Estimates for ideal, clean interfaces

- Pm-3m TiRu(110) on Cmcm TaB(010): surrogate r2SCAN+rVV10 work of separation W<sub>sep</sub> 5.27 J/m²
- cubic TiNiSn(110) grown on rhombohedral LaSb<sub>5</sub>O<sub>12</sub>(10-14): surrogate r2SCAN+rVV10 work of separation W<sub>sep</sub> 2.69 J/m²
- I-42d ZnGeAs2(100) on P4/nmm SmSF(001): surrogate r2SCAN+rVV10 work of separation W<sub>sep</sub> 0.75 J/m²
- hexagonal YB<sub>2</sub>(10-10) grown on SiO<sub>2</sub>(101) [P4<sub>1</sub>2<sub>1</sub>2]: surrogate r2SCAN+rVV10 (remark: this method failed a lab check: work of separation) work of separation W<sub>sep</sub> 2.88 J/m²
- tetragonal Pt<sub>3</sub>Ge(112) grown on cubic Ag(111): surrogate r2SCAN+rVV10 work of separation W<sub>sep</sub> 2.5 J/m²
- rhombohedral Bi<sub>2</sub>Te<sub>2</sub>Se(0001) grown on rhombohedral Ca<sub>2</sub>PI(0001): surrogate r2SCAN+rVV10 work of separation W<sub>sep</sub> 0.16 J/m²
- P63/mmc Be(10-11) on R3c Ag3AsS3(11-20): surrogate r2SCAN+rVV10 (remark: this method failed a lab check: work of separation) work of separation W<sub>sep</sub> 1.38 J/m²
- tetragonal Nb<sub>21</sub>S<sub>8</sub>(100) grown on orthorhombic RuSb<sub>2</sub>(010): surrogate r2SCAN+rVV10 (remark: this method failed a lab check: work of separation) work of separation W<sub>sep</sub> 2.05 J/m²
- rhombohedral NaN<sub>3</sub>(01-12) grown on monoclinic Ag<sub>2</sub>ZnSiO<sub>4</sub>(010): surrogate r2SCAN+rVV10 work of separation W<sub>sep</sub> 0.82 J/m²
- tetragonal Sn(100) grown on orthorhombic Ni<sub>2</sub>Ge(101): surrogate r2SCAN+rVV10 work of separation W<sub>sep</sub> 2.1 J/m²
- rhombohedral Y<sub>2</sub>C(0001) grown on rhombohedral RbPrSe<sub>2</sub>(10-14): surrogate r2SCAN+rVV10 (remark: this method failed a lab check: work of separation) work of separation W<sub>sep</sub> 0.99 J/m²
- cubic TmMg(100) grown on cubic NiAl(110): surrogate r2SCAN+rVV10 work of separation W<sub>sep</sub> 2.83 J/m²
- cubic Rb<sub>2</sub>Se(111) grown on tetragonal Sr<sub>4</sub>As<sub>2</sub>O(001): surrogate r2SCAN+rVV10 work of separation W<sub>sep</sub> 0.48 J/m²
- cubic Ge(100) grown on monoclinic Sb<sub>2</sub>AsS<sub>2</sub>(20-1): surrogate r2SCAN+rVV10 work of separation W<sub>sep</sub> 0.6 J/m²
- Im-3m Nb(100) on Ccce AuSn4(010): surrogate r2SCAN+rVV10 work of separation W<sub>sep</sub> 3.06 J/m²
- C2/m Zn2V2O7(111) on C2/c CaAl4O7(110): surrogate r2SCAN+rVV10 work of separation W<sub>sep</sub> 1.78 J/m²